Neural-network predictions for possibly hypothetical materials

Calculations on HfO2-Nb2O5-GeO2 glass (molar ratio 69.6:10.5:19.9) with ML-r2SCAN+rVV10 (remark: a learned potential made the glass) yield a formation energy of -3.2 eV/atom.
Calculations on PbO-SiO2-Al2O3 glass (molar ratio 48.3:36.8:14.9) with ML-r2SCAN+rVV10 (remark: a learned potential made the glass) yield a formation energy of -2.5 eV/atom.
With ML-r2SCAN+rVV10, we obtain for Al2O3-GeO2 glass (molar ratio 50.4:49.6) (remark: a learned potential made the glass) a formation energy of -2.7 eV/atom.
With ML-r2SCAN+rVV10, we obtain for La2O3-PbO-HfO2-SiO2 glass (molar ratio 51.5:24.2:18.2:6.1) (remark: a learned potential made the glass) a formation energy of -3.3 eV/atom.
With ML-r2SCAN+rVV10, we obtain for Al0.52B0.48O0.95N0.37 glass (remark: a learned potential made the glass) a formation energy of -2.3 eV/atom.
With ML-r2SCAN+rVV10, we obtain for amorphous In46Ta30Al17C7 oxide (remark: a learned potential made the glass) a formation energy of -2.5 eV/atom.
Calculations on Ge40S32Te28 glass with ML-r2SCAN+rVV10 (remark: a learned potential made the glass) yield a formation energy of -0.1 eV/atom.
With ML-r2SCAN, we obtain for amorphous Ta74Co13W13 (remark: a learned potential made the glass) a formation energy of 0.1 eV/atom.
Calculations on amorphous W42Sb17Se22Te19 with ML-r2SCAN+rVV10 (remark: a learned potential made the glass) yield a formation energy of 0.0 eV/atom.
With ML-r2SCAN+rVV10, we obtain for amorphous Si70Zr30 oxynitride with 29% N (remark: a learned potential made the glass) a formation energy of -2.5 eV/atom.
With ML-r2SCAN+rVV10, we obtain for WO3-ZrO2 glass (molar ratio 66:34) (remark: a learned potential made the glass) a formation energy of -2.6 eV/atom.
With ML-r2SCAN+rVV10, we obtain for amorphous Si58B27La15 oxynitride with 32% N (remark: a learned potential made the glass) a formation energy of -2.3 eV/atom.
With ML-r2SCAN+rVV10, we obtain for GeO2-SiO2 glass (molar ratio 68:32) (remark: a learned potential made the glass) a formation energy of -2.1 eV/atom.
Calculations on Si0.47N0.33H0.2 glass (2.229 g/cc) with ML-r2SCAN+rVV10 (remark: a learned potential made the glass) yield a formation energy of -0.5 eV/atom.
With ML-r2SCAN+rVV10, we obtain for B2O3-MgO glass (molar ratio 85.2:14.8) (remark: a learned potential made the glass) a formation energy of -2.6 eV/atom.
Calculations on Si0.75B0.17Al0.08O0.86N0.68 glass with ML-r2SCAN+rVV10 (remark: a learned potential made the glass) yield a formation energy of -2.0 eV/atom.
Calculations on Se48Sb35Zr17 glass with ML-r2SCAN+rVV10 (remark: a learned potential made the glass) yield a formation energy of -0.5 eV/atom.
With ML-r2SCAN+rVV10, we obtain for Hf0.51Nb0.38Si0.11O0.88N0.88 glass (remark: a learned potential made the glass) a formation energy of -2.4 eV/atom.
Calculations on B82Hf18 glass (2.865 g/cc) with ML-r2SCAN+rVV10 (remark: a learned potential made the glass) yield a formation energy of -0.1 eV/atom.
With ML-r2SCAN, we obtain for amorphous Ta66La19Ir15 (remark: a learned potential made the glass) a formation energy of 0.0 eV/atom.
Calculations on amorphous Si57Zr34Fe9 oxynitride with 58% N with ML-r2SCAN+rVV10 (remark: a learned potential made the glass) yield a formation energy of -2.0 eV/atom.
Calculations on GeO2-SnO2-SiO2 glass (molar ratio 48:26:26) with ML-r2SCAN+rVV10 (remark: a learned potential made the glass) yield a formation energy of -2.0 eV/atom.
With ML-r2SCAN+rVV10, we obtain for W50Sb27As19Ge4 glass (remark: a learned potential made the glass) a formation energy of 0.3 eV/atom.
Calculations on non-crystalline Fe84Zr8P8 with ML-r2SCAN (remark: a learned potential made the glass) yield a formation energy of 0.0 eV/atom.